Approximate values from a learned model for materials that may not exist

At the ML-r2SCAN with HSE06 band edges level, Re at the Mo position (Re_Mo) in YMo2SbO9 (No. 15) (growth conditions most conducive to defect formation) (remark: further charges may be stable) shows a formation energy with the Fermi level at midgap of 0.75 eV.